Surrogate-model predictions

Task: estimate the surrogate r2SCAN+rVV10 result for an orthorhombic ScSi(010)/orthorhombic ScGe(111) junction.
Answer: separation work 1.75 J m-2

Q: What does surrogate r2SCAN+rVV10 give for P6/mmm HfB2(11-20) on Cmcm YGe(001)?
A: The separation work is 2.75 J m-2.

Q: What does surrogate r2SCAN+rVV10 give for a trigonal Ge2Sb2Te5(0001)/hexagonal WSe2(0001) junction?
A: The separation work is 0.27 J m-2.

Task: estimate the surrogate r2SCAN+rVV10 result for a rhombohedral Fe2O3(01-12)/α-GaF3(01-12) junction.
Answer: separation work 1.34 J m-2

Task: estimate the surrogate r2SCAN+rVV10 result for a tetragonal TiAl(101)/orthorhombic BiNbO4(100) junction (remark: this method failed a lab check: work of separation).
Answer: separation work 2.63 J m-2

Q: What does surrogate r2SCAN+rVV10 give for P-3m1 Ta2C(10-10) on P63/mmc V2AlC(0001)?
A: The separation work is 6.23 J m-2.

Q: What does surrogate r2SCAN+rVV10 give for P63/mmc Pt2B(10-10) on P-3m1 HfTe2(0001)?
A: The separation work is 0.86 J m-2.

Task: estimate the surrogate r2SCAN+rVV10 result for Co(0001) on B-ended VB2(0001) (aluminium diboride structure) (remark: this method has passed no lab check, and failed one on pairs that react).
Answer: ideal work of separation (W_sep) 4.88 J m-2

Task: estimate the surrogate r2SCAN+rVV10 result for a hexagonal BN(0001)/cubic ScN(100) junction.
Answer: separation work 0.36 J m-2

Q: What does surrogate r2SCAN+rVV10 give for Pnma Co2Si(001) on Pm-3m LaCd(111)?
A: The separation work is 2.91 J m-2.

Q: What does surrogate r2SCAN+rVV10 give for a trigonal MgAl2C2(10-11)/rhombohedral SbI3(10-11) junction?
A: The separation work is 0.63 J m-2.

Q: What does surrogate r2SCAN+rVV10 give for a cubic SrZrO3(100)/trigonal SrZn2P2(10-11) junction?
A: The separation work is 1.22 J m-2.

Task: estimate the surrogate r2SCAN+rVV10 result for a NaCl-type ThP(100)/rock-salt NbN(100) junction.
Answer: separation work 1.43 J m-2

Task: estimate the surrogate r2SCAN+rVV10 result for a cubic HfB12(110)/cubic GeTe(110) junction (remark: this method failed a lab check: work of separation).
Answer: separation work 1.82 J m-2

Q: What does surrogate r2SCAN+rVV10 give for a hexagonal TaB2(0001)/cubic Cs2GeF6(111) junction (remark: this method failed a lab check: work of separation)?
A: The separation work is 0.32 J m-2.

Task: estimate the surrogate r2SCAN+rVV10 result for a tetragonal NbPd3(001)/hexagonal TlInS2(0001) junction (remark: this method failed a lab check: work of separation).
Answer: separation work 0.99 J m-2